Q: What does ML-DFT (r2SCAN) give for monoclinic Ba3SrIn3Sn2 (space group C2/m)?
A: The absorptive part of the interband relative permittivity at 1.5 eV is 19.6.

Task: estimate the ML-DFT (r2SCAN) result for tetragonal TiAg8 (space group I4/mmm).
Answer: net magnetization 0.000 Bohr magnetons per atom

Q: What does ML-DFT (r2SCAN) give for Co4AuIn5 (space group P4/mmm)?
A: The absorptive part of the interband relative permittivity at 1 eV is 28.0.

Task: estimate the ML-hybrid DFT (HSE06) result for triclinic La9Al2PC15 (space group P-1).
Answer: predicted electronic band gap Eg with SOC included 0.10 eV

Task: estimate the ML-DFT (r2SCAN) result for tetragonal AcPd5Ge (space group P4/mmm).
Answer: total DOS at the Fermi energy 0.194 per eV per atom

Q: What does ML-DFT (r2SCAN) give for monoclinic HfSc8TiMoAs6 (space group P2/m)?
A: The elastic stiffness constant C44 is 65.6 GPa.

Q: What does ML-hybrid DFT (HSE06) give for monoclinic Ni3V2O8 (space group P21/c)?
A: The ferromagnetic stabilization energy relative to the lowest competing magnetic order is -4 meV per magnetic atom.

Task: estimate the ML-DFT (r2SCAN) result for cubic SrSc2O4 (space group Fd-3m).
Answer: Debye temperature from the mean phonon frequency 633 K

Task: estimate the ML-DFT (r2SCAN) result for Y2Mg2GeSe10 (space group P1).
Answer: Eg (r2SCAN, no SOC) 1.21 eV

Task: estimate the ML-r²SCAN shifted to the HSE06 gap result for monoclinic NdAu2(SO4)4 (space group C2/m).
Answer: 589 nm absorption coefficient due to k-conserving transitions 0.0 per μm

Q: What does ML-r²SCAN+U shifted to the HSE06 gap give for Pt2VO6 (space group P2/m)?
A: The direct optical absorption onset E_onset at 1 μm⁻¹ is 1.96 eV.

Q: What does ML-DFT (r2SCAN) give for monoclinic Pd6Zn2Bi (space group C2/m)?
A: The E_coh is 3.62 eV per atom.